Predictions of a model fitted to DFT for materials that may not exist (not calculations).

* SiSe$_2$ [Fdd2], F incorporated on the Se sublattice: ML-r2SCAN+rVV10 with HSE06 band edges (remark: further charges may be stable) (0/−) defect level below the bottom of the conduction band 1.12 eV
* SrMo$_4$O$_8$(PO$_4$)$_2$ [I$\bar{4}$2m], interstitial H atom: ML-DFT-HSE06 (remark: further charges may be stable) (0/−) defect level below the bottom of the conduction band 0.41 eV
* Ca$_2$TiZnNb$_2$O$_{10}$ [P$\bar{1}$], Cr incorporated on the Zn sublattice: ML-r2SCAN with HSE06 band edges (remark: further charges may be stable) (0/−) defect level below the bottom of the conduction band 0.41 eV
* LuTaO$_4$ [C2/c], Hf incorporated on the Ta sublattice: ML-r2SCAN with HSE06 band edges (remark: further charges may be stable) (0/−) defect level below the bottom of the conduction band 4.80 eV